Output of a DFT surrogate for known or invented materials.

We ran ML-r2SCAN on Ca2Ag5Ga2 (space group P4/mmm) and found that its plasma energy ħω_p is 5.47 eV.
When Pb3Ir3O11 (space group Pn-3) is calculated with ML-r2SCAN, the plasma energy ħω_p is 1.24 eV.